At the ML-r2SCAN+rVV10 and PBEsol level, rhombohedral rubidium gadolinium telluride (RbGdTe2) (R-3m, rhombohedral) shows a static dielectric constant κ of 12.6.